{"formula": "Th2BeC2", "sg": "I4/mmm", "xc": "ML-r2SCAN", "incompressibility [GPa]": 126}
{"formula": "C6H18P2N2O2", "sg": "P-1, #2", "xc": "ML-r2SCAN+rVV10", "incompressibility [GPa]": 12.4}
{"formula": "CuMg2NiO4", "sg": "C2/m, #12", "xc": "ML-r2SCAN+U", "incompressibility [GPa]": 175}
{"formula": "La3Zr2W3N7", "sg": "Pm, #6", "xc": "ML-r2SCAN", "incompressibility [GPa]": 211}